Formula, Space group, Case, Method, E_form [eV]
Sr2PtIrO6, C2/m, "neutral O vacancy, O-rich", ML-r²SCAN, 2.89
WGa₂, "P6₂22, #180", "neutral W vacancy (VW), in the tungsten-rich limit", ML-r²SCAN, 0.36
Ti₂B₂WSO₁₃, "P2₁, #4", "neutral O vacancy (VO), in the oxygen-rich limit", ML-r²SCAN, 1.87
Ta₅Cr₄Ru, "P4/mmm, #123", "neutral Ta vacancy (VTa), in the tantalum-rich limit", ML-r²SCAN, 3.09
CoVO₄, "C2/m, #12", "neutral O vacancy (Vac_O), in the oxygen-rich limit", ML-r²SCAN+U, 2.61
VGa₂, "P6₄22, #181", "neutral vanadium vacancy (Vac_V), in the vanadium-rich limit", ML-r²SCAN, 1.39
Sr₃Al₃TaSi₂O₁₄, "P321, #150", "neutral Si vacancy (VSi), in the silicon-rich limit", ML-r²SCAN, 13.23
Li2Mg7Zn8Rh15, I41/amd, "neutral Zn vacancy, Zn-rich", ML-r²SCAN, 2.65
LaGa₃O₃, "P-3, #147", "neutral O vacancy (VO), in the oxygen-rich limit", ML-r²SCAN, 4.71
Li3Nd3Te2O12, Ia-3d, "neutral O vacancy, O-rich", ML-r²SCAN, 3.81
AcAlN, "P4/nmm, #129", "neutral N vacancy (VN), in the nitrogen-rich limit", ML-r²SCAN, 3.00
Li₂PbSeS₂, "P-31m, #162", "neutral Li vacancy (VLi), in the lithium-rich limit", ML-r²SCAN+rVV10, 3.06
SrBAsO5, P3121, "neutral Sr vacancy, Sr-rich", ML-r²SCAN+U, 11.81
HfTiO₄, "Cmmm, #65", "neutral Ti vacancy (VTi), in the titanium-rich limit", ML-r²SCAN, 15.08
V₂₀Ga₃GeC₈, "Amm2, #38", "neutral C vacancy (Vac_C), in the carbon-rich limit", ML-r²SCAN, 1.99
Sr5Y2Pd17, Cmm2, "neutral Pd vacancy, Pd-rich", ML-r²SCAN, 0.39